These calculated values have been blurred a little, so none is exact.

Entry for Ge hopping between interstitial positions in AlN (neutral charge state): approximate r²SCAN migration barrier (within the (0 0 1) plane) = 1.09 eV.
Question: For Cl migration by the interstitial mechanism in InP (F-43m, zinc-blende, charge -1), what is the migration barrier (in all three dimensions) in approximate r²SCAN? Answer: about 0.82 eV.
The approximate r²SCAN functional places the migration barrier (in all three dimensions) for Ca migration by the vacancy mechanism in ZnS (F-43m, zinc-blende, on Zn's site, paired with a vacancy of Zn, charge -2) (remark: The r2SCAN search in 216 sites also met a path whose top is at only about 1.3 eV) at about 2.02 eV.
Entry for Ni hopping between interstitial positions in AlN (neutral charge state): approximate r²SCAN migration barrier (within the (0 0 1) plane) = about 0.8 eV.
